Crystal, Functional, Smallest cross-interface atomic separation [Å]
ZrS3 (001)/Mo3Al2C (110) junction, ML-r²SCAN+rVV10, 2.23
R3m MoS2(0001) on P4/ncc Sr3SiO5(101), ML-r²SCAN+rVV10, 2.54
NiO (100)/SrTiO3 (100) junction, ML-r²SCAN+rVV10, 2.01
Ti3InN (111)/Cu2O (111) junction, ML-r²SCAN+rVV10, 1.95
Ca (111)/Cu2HgSiS4 (110) junction, ML-r²SCAN+rVV10, 2.64
PdCoO2 (0001)/SiTe2 (01-11) junction, ML-r²SCAN+rVV10, 2.36
"Nb (110)/La2BiO2 (101) junction, coincidence cell 2", ML-r²SCAN+rVV10, 2.08
NbO (110)/NbAs (001) junction, ML-r²SCAN+rVV10, 2.19
NiSi (001)/GeSe (001) junction, ML-r²SCAN+rVV10, 2.32
"GaP (110)/Rb2PtC2 (11-20) junction, coincidence cell 2", ML-r²SCAN+rVV10, 2.80
"Pm-3m NdZn(110) on P4mm BaTiO3(110), fit 2", ML-r²SCAN+rVV10, 2.23
CaSO4 (010)/Ge4As2Te7 (0001) junction, ML-r²SCAN+rVV10, 3.24